compound, symmetry, functional, daylight through a 10 nm film [%]
Sr2Os8Sn, Amm2, ML-r2SCAN meta-GGA, 19.2
Ta13Ga3, Amm2, ML-r2SCAN meta-GGA, 20.4